Rough figures, taken from calculations and perturbed at random

{"formula": "alpha-Al2O3", "case": "magnesium-titanium pair (Mg_Al–Ti_Al)", "xc": "approximate HSE06 hybrid DFT", "association energy for Fermi energy at mid-gap (> 0 is attractive) [eV]": 0.73}
{"formula": "monoclinic HfO2", "sg": "P21/c", "case": "Si on Hf's site next to Si on Hf's site", "xc": "approximate HSE06 hybrid DFT", "association energy for Si_Hf^× + Si_Hf^• → (Si_Hf–Si_Hf)^• (> 0 is attractive) [eV]": 0.68}
{"formula": "β-Ga2O3", "sg": "C2/m", "case": "Ti on Ga's site next to Zr on Ga's site", "xc": "approximate HSE06 hybrid DFT", "association energy for Fermi energy at mid-gap (> 0 is attractive) [eV]": -0.1}
{"formula": "MgO", "case": "nitrogen-hydrogen pair (N_O–H_i)", "xc": "approximate HSE06 hybrid DFT", "association energy for N_O′ + H_i′ → (N_O–H_i)′′ (> 0 is attractive) [eV]": -0.59}
{"formula": "cubic Sc2O3", "sg": "Ia-3", "case": "zirconium-vacancy pair (Zr_Sc–v_Sc)", "xc": "approximate HSE06 hybrid DFT", "remark": "at or just beyond a band edge in HSE06", "(4-/2-) CTL above the VBM [eV]": 5.67}
{"formula": "Ge", "case": "sulfur-fluorine pair (S_Ge–F_i)", "xc": "approximate HSE06 hybrid DFT", "association energy for S_Ge^•• + F_i′ → (S_Ge–F_i)^• (> 0 is attractive) [eV]": 1.3}
{"formula": "zircon-type HfSiO4", "case": "nitrogen-nitrogen pair (N_O–N_O)", "xc": "approximate HSE06 hybrid DFT", "(+/2+) CTL above the VBM [eV]": 2.57}
{"formula": "rutile SnO2", "sg": "P4_2/mnm", "case": "hydrogen-hydrogen pair (H_i–H_i)", "xc": "approximate HSE06 hybrid DFT", "association energy for neutral pair from neutral constituents (> 0 is attractive) [eV]": 0.09}
{"formula": "Si", "case": "carbon-sodium pair (C_Si–Na_i)", "xc": "approximate HSE06 hybrid DFT", "remark": "the host may rearrange around C_Si–Na_i(-1)", "(-/+) CTL below the CBM [eV]": -0.41}
{"formula": "Si2N2O", "sg": "Cmc2_1", "case": "oxygen-oxygen pair (O_N–O_N)", "xc": "approximate HSE06 hybrid DFT", "association energy for O_N′ + O_N′ → (O_N–O_N)′′ (> 0 is attractive) [eV]": 0.48}
{"formula": "4H-SiC", "case": "pair made of a substitutional beryllium impurity at the silicon site and a substitutional vanadium impurity at the silicon site", "xc": "approximate HSE06 hybrid DFT", "association energy for Be_Si′′ + vanadium_Si^× → (Be_Si–vanadium_Si)′′ (> 0 is attractive) [eV]": 0.47}
{"formula": "GaAs", "case": "titanium interstitial migration, doubly positive, unpaired electrons: 2", "xc": "approximate HSE06 hybrid DFT", "3D migration barrier [eV]": 1.38}
{"formula": "garnet Y3Al5O12", "sg": "Ia-3d", "case": "gallium interstitial migration, singly positive", "xc": "approximate r2SCAN meta-GGA", "3D migration barrier [eV]": 0.58}
{"formula": "zircon-type ZrSiO4", "sg": "I4_1/amd", "case": "titanium interstitial migration, net charge +4", "xc": "approximate r2SCAN meta-GGA", "remark": "In r2SCAN a form with the displaced host atom further from the guest, or the host further rearranged, lies up to 0.6 eV below the lowest compact form", "[0 0 1] migration barrier [eV]": 0.21}
{"formula": "monoclinic ZrO2", "sg": "P21/c", "case": "Si on Zr's site next to a vacancy of O", "xc": "approximate HSE06 hybrid DFT", "association energy for neutral pair from neutral constituents (> 0 is attractive) [eV]": 0.4}
{"formula": "InP", "case": "magnesium-tin pair (Mg_In–Sn_In)", "xc": "approximate HSE06 hybrid DFT", "association energy for Fermi energy at mid-gap (> 0 is attractive) [eV]": 0.36}
{"formula": "ordered Hf0.5Zr0.5O2", "sg": "Pc", "case": "lanthanum-lanthanum pair (La_Hf–La_Zr), an ordered alloy", "xc": "approximate HSE06 hybrid DFT", "remark": "the host may rearrange around La_Hf–La_Zr(+2); the host may rearrange around La_Hf(+1); the host may rearrange around La_Zr(+1)", "association energy for La_Hf^• + La_Zr^• → (La_Hf–La_Zr)^•• (> 0 is attractive) [eV]": 0.52}
{"formula": "AlN", "case": "carbon-oxygen pair (C_N–O_N)", "xc": "approximate HSE06 hybrid DFT", "association energy for C_N′ + O_N^• → (C_N–O_N)^× (> 0 is attractive) [eV]": 1.06}
{"formula": "AlAs", "case": "beryllium–vacancy pair moving on the aluminum sublattice, net charge -4", "xc": "approximate HSE06 hybrid DFT", "remark": "The guest and the vacancy have formal charges of one sign, so they may repel, and be kept together only by the definition", "3D migration barrier [eV]": 1.88}
{"formula": "InGaZnO4", "sg": "P2/m", "case": "Hf on In's site next to a vacancy of In, an ordered alloy", "xc": "approximate HSE06 hybrid DFT", "remark": "Hf_In–v_In can rearrange into a lower defect", "association energy for Hf_In^• + v_In′′ → (Hf_In–v_In)′ (> 0 is attractive) [eV]": 0.98}
{"formula": "rutile (TiO2)", "case": "vacancy-hydrogen pair (v_O–H_i)", "xc": "approximate HSE06 hybrid DFT", "remark": "sensitive to the host's soft mode; the atom fills the vacancy", "association energy for v_O^× + H_i^× → (v_O–H_i)^× (> 0 is attractive) [eV]": 0.82}
{"formula": "CdTe", "sg": "F-43m", "case": "F migration by the interstitial mechanism, zinc-blende, charge -1", "xc": "approximate HSE06 hybrid DFT", "3D migration barrier [eV]": 1.19}
{"formula": "c-In2O3", "case": "germanium-zirconium pair (Ge_In–Zr_In)", "xc": "approximate HSE06 hybrid DFT", "association energy for Fermi energy at mid-gap (> 0 is attractive) [eV]": -0.27}
{"formula": "rutile GeO2", "sg": "P4_2/mnm", "case": "manganese interstitial migration, triply positive, unpaired electrons: 4", "xc": "approximate r2SCAN meta-GGA", "[0 0 1] migration barrier [eV]": 0.83}
{"formula": "GaN", "case": "arsenic-lithium pair (As_N–Li_Ga)", "xc": "approximate HSE06 hybrid DFT", "remark": "As_N–Li_Ga(+4) can rearrange into a lower defect; As_N–Li_Ga(+4) may not be converged; As_N–Li_Ga can rearrange into a lower defect; a lower state of As_N–Li_Ga(+4) may be missing", "association energy for As_N^• + Li_Ga^• + 2 h⁺ → (As_N–Li_Ga)^•••• (> 0 is attractive) [eV]": 4.5}
{"formula": "quartz (SiO2)", "sg": "P3_221", "case": "magnesium-nitrogen pair (Mg_Si–N_O)", "xc": "approximate HSE06 hybrid DFT", "remark": "Mg_Si–N_O can rearrange into a lower defect", "association energy for Mg_Si′′ + N_O^× → (Mg_Si–N_O)′′ (> 0 is attractive) [eV]": -0.51}